Neural-network predictions for real and hypothetical materials (not first-principles results)

Task: estimate the ML-r2SCAN meta-GGA result for YPdBi3 (Pbcm).
Answer: estimated electronic band gap 0.00 eV

Q: What does ML-HSE06 hybrid DFT give for Ga13Ge24Sb16Se47 glass (remark: a learned potential made the glass)?
A: The estimated electronic band gap ignoring tail states is 1.75 eV.

Task: estimate the ML-r2SCAN meta-GGA result for Al0.55Si0.24La0.21OxNy glass (N/(N+O) = 0.16) (remark: a learned potential made the glass).
Answer: ΔE_f -2.89 eV per atom

Q: What does ML-r2SCAN and r2SCAN+rVV10 give for Y2ScZnIn3S10 (C2/c)?
A: The electronic contribution to the dielectric constant is 6.09.

Task: estimate the ML model of the study of a defect (r2SCAN, against HSE06's band edges) result for a H interstitial (H_i) in NdTm3S6 (P21/m, no. 11) (remark: further charges may be stable).
Answer: energy of formation of the defect with the Fermi energy at the gap centre, in the growth limit that favours it 1.04 eV

Task: estimate the ML-r2SCAN meta-GGA result for Zr3Sc3Fe4Ni2Sn6 (P1).
Answer: formation enthalpy -0.43 eV per atom

Task: estimate the ML-r2SCAN meta-GGA result for the interchange of one Ti atom and one V atom in TiV2O7 (Pa-3, no. 205) (charge: 0).
Answer: formation energy of a pair of neighbouring anti-site defects 1.49 eV

Task: estimate the ML model of a dielectric-dependent hybrid with spin–orbit coupling result for β-AlIn0.5Ga0.5O3/β-Al1.5Ga0.5O3 on β-Al1.25Ga0.75O3(001) (remark: this method failed a lab check).
Answer: valence band offset ΔE_v (positive if lower in β-Al1.5Ga0.5O3) 0.48 eV

Q: What does ML-r2SCAN meta-GGA give for Ti6NiPd (Pm-3, no. 200)?
A: The compression modulus is 139 GPa.

Task: estimate the ML-r2SCAN meta-GGA result for a neutral vacant Cu site (Va_Cu) in NaRaCuSnSe4 (I222, no. 23) (Cu-rich).
Answer: formation enthalpy 0.42 eV

Task: estimate the ML-r2SCAN+rVV10 result for Sc3H8C20Br11N6 (Cmcm, no. 63).
Answer: hole eff. mass 2.30 mₑ

Q: What does ML-HSE06 hybrid DFT give for ordered Zn0.5Hg0.5B2PbO6 (R-3, no. 148)?
A: The estimated electronic band gap is 2.39 eV.